These calculated values have been blurred a little, so none is exact

BN [F-43m], O on N's site next to S on N's site
functional: approximate HSE06
E_b for n-type limit, E_F = E_c (positive if bound): 1.6 eV

bixbyite In2O3 [Ia-3], Al on In's site next to Mo on In's site
functional: approximate HSE06
E_b for (Al_In–Mo_In) (q = +3) from Al_In (q = 0) + Mo_In (q = +3) (positive if bound): -0.14 eV